| compound | functional | remark | formation energy per atom [eV atom⁻¹] |
|---|---|---|---|
| a-S₀.₇₂Si₀.₂₂Ga₀.₀₆ | ML-r2SCAN+D3 | a learned potential made the glass | -0.5 |
| amorphous magnesium silicon oxynitride (Si/(Mg+Si) = 0.26, N/(N+O) = 0.38) | ML-r²SCAN | a learned potential made the glass | -2.1 |
| amorphous silicon strontium oxynitride (Sr/(Si+Sr) = 0.42, N/(N+O) = 0.38) | ML-r²SCAN | a learned potential made the glass | -2.4 |
| amorphous silicon titanium oxynitride (Ti/(Si+Ti) = 0.42, N/(N+O) = 0.16) | ML-r²SCAN | a learned potential made the glass | -2.6 |
| amorphous silicon aluminum yttrium oxynitride (Al/(Si+Al+Y) = 0.33, Y/(Si+Al+Y) = 0.21, N/(N+O) = 0.23) | ML-r²SCAN | a learned potential made the glass | -2.7 |
| a-La₀.₅₅Al₀.₂₃Si₀.₂₂O₁.₆₁ | ML-r²SCAN | a learned potential made the glass | -3.4 |
| a-Si₀.₆₁La₀.₂₁Ta₀.₁₈O₁.₉₈ | ML-r²SCAN | a learned potential made the glass | -3.1 |
| a-La₀.₆₁Si₀.₂₃Y₀.₁₆O₁.₆₁ | ML-r²SCAN | a learned potential made the glass | -3.5 |
| a-Ge₀.₅₇Te₀.₂₃Ga₀.₁Se₀.₁ | ML-r2SCAN+D3 | a learned potential made the glass | -0.1 |
| amorphous Si66Al27Sr7 oxide | ML-r²SCAN | a learned potential made the glass | -3.0 |
| amorphous Sb52Y25Sc23 oxynitride with 34% N | ML-r²SCAN | a learned potential made the glass | -1.9 |
| amorphous Ta53Se47 oxynitride with 39% N | ML-r²SCAN | a learned potential made the glass | -1.7 |
| a-Te₀.₄₇Se₀.₃₈Si₀.₁₅ | ML-r2SCAN+D3 | a learned potential made the glass | -0.1 |
| a-Al₀.₃₉Mg₀.₃₄Ta₀.₂₇O₁.₆ | ML-r²SCAN | a learned potential made the glass | -3.0 |
| a-Se-As (30 at.% As, balance Se) | ML-r2SCAN+D3 | a learned potential made the glass | 0.0 |
| a-Si₀.₃₇Y₀.₃₆Mg₀.₁₅Ti₀.₁₂O₁.₆₇ | ML-r²SCAN | a learned potential made the glass | -3.3 |
| a-Si₀.₄₅La₀.₃₇Al₀.₁₈O₁.₇₂ | ML-r²SCAN | a learned potential made the glass | -3.3 |
| amorphous Si60Ta21Sr19 oxide | ML-r²SCAN | a learned potential made the glass | -3.0 |
| a-La₀.₆₅Y₀.₂₁Si₀.₁₄O₁.₅₇ | ML-r²SCAN | a learned potential made the glass | -3.5 |
| amorphous Si69Y28Mg3 oxide | ML-r²SCAN | a learned potential made the glass | -3.2 |
| a-S₀.₅Ge₀.₃₈As₀.₁₂ | ML-r2SCAN+D3 | a learned potential made the glass | -0.2 |
| a-Mg₀.₄₇Al₀.₂₉Si₀.₂₄O₁.₃₈ | ML-r²SCAN | a learned potential made the glass | -3.0 |
| a-Te₀.₃₈S₀.₃₄As₀.₁₃Si₀.₀₉Ga₀.₀₆ | ML-r2SCAN+D3 | a learned potential made the glass | -0.2 |
| a-Te₀.₆₁Ga₀.₂As₀.₁₃Si₀.₀₆ | ML-r2SCAN+D3 | a learned potential made the glass | -0.1 |
| a-Ga₀.₄₆As₀.₂₉Te₀.₁₈Se₀.₀₇ | ML-r2SCAN+D3 | a learned potential made the glass | -0.3 |
| a-As₀.₄₂Se₀.₄₁Ge₀.₁₁Sb₀.₀₆ | ML-r2SCAN+D3 | a learned potential made the glass | 0.0 |
| a-S₀.₅₈Se₀.₃₃Si₀.₀₉ | ML-r2SCAN+D3 | a learned potential made the glass | -0.1 |
| amorphous Ge85Ta15 oxide | ML-r²SCAN | a learned potential made the glass | -2.3 |
| a-Se₀.₇₂Sb₀.₁₁As₀.₁La₀.₀₇ | ML-r2SCAN+D3 | a learned potential made the glass | -0.2 |
| a-Ge₀.₄₅Se₀.₂₄Sb₀.₁₉Te₀.₁₂ | ML-r2SCAN+D3 | a learned potential made the glass | 0.0 |
| a-S₀.₅₅Si₀.₄₅ | ML-r2SCAN+D3 | a learned potential made the glass | -0.5 |
| a-Si₀.₈₄Mg₀.₁₆O₁.₈₄ | ML-r²SCAN | a learned potential made the glass | -2.9 |